Predictions of a model fitted to DFT for real and hypothetical materials (not first-principles results):

[ML-DFT-r2SCAN] trigonal Ga4N8Si3Ti (P-3m1), neutral missing N atom (VN), N-rich: formation enthalpy = 3.33 eV
[ML-DFT-r2SCAN] Ge3(BO3)4 (I-43d), temperature: 300: r2SCAN-BTE orientationally averaged lattice thermal conductivity at 300 K in the isotopically pure limit = 1.17 W m-1 K-1
[ML-r2SCAN+rVV10] KIn2Ga2 (I4/mmm): formation energy per atom = -0.23 eV per atom
[ML-DFT-r2SCAN] orthorhombic Ba7Ca4F24Sr (Immm): hole effective mass mh* = 8.8 m0